Machine-learning estimates, not calculations

{"compound": "wurtzite GaN", "space_group": "P63mc, no. 186", "system": "S_N–F_N", "method": "ML-HSE", "binding energy (positive if they attract) (between neutral defects) [eV]": 0.69}
{"compound": "ZnTe", "space_group": "F-43m, no. 216", "system": "Y_Zn–Ni_Zn", "method": "ML-estimated HSE", "binding energy (positive if they attract) (Ni_Zn(-1) + Y_Zn(+1) → Ni_Zn–Y_Zn(0)) [eV]": 0.36}
{"compound": "bixbyite In2O3", "space_group": "Ia-3, no. 206", "system": "H_i–S_O", "method": "ML-HSE", "binding energy (positive if they attract) (S_O(+6) + H_i(+1) → S_O–H_i(+7)) [eV]": -1.63}
{"compound": "BN", "space_group": "F-43m", "system": "C on N's site next to K on B's site", "method": "ML-estimated HSE", "binding energy (positive if they attract) (C_N(+1) + K_B(+2) → C_N–K_B(+3)) [eV]": 2.71}
{"compound": "alpha-Al2O3", "space_group": "R-3c", "system": "N on O's site next to Sc on Al's site", "method": "ML-estimated HSE", "binding energy (positive if they attract) (Fermi level at mid-gap) [eV]": -0.04}
{"compound": "4H-SiC", "space_group": "P63mc", "system": "Cl on C's site next to interstitial Si", "method": "ML-predicted HSE", "binding energy (positive if they attract) (Cl_C(-1) + Si_i(0) → Cl_C–Si_i(-1)) [eV]": 3.13}
{"compound": "diamond cubic Si", "space_group": "Fd-3m, no. 227", "system": "Ag_Si–Ag_Si", "method": "ML-predicted HSE", "binding energy (positive if they attract) (Ag_Si(-1) + Ag_Si(0) → Ag_Si–Ag_Si(-1)) [eV]": 1.82}
{"compound": "alpha-quartz SiO2", "system": "Y_Si–Al_Si", "method": "surrogate HSE", "binding energy (positive if they attract) (Al_Si(+1) + Y_Si(+1) → Al_Si–Y_Si(+2)) [eV]": 1.41}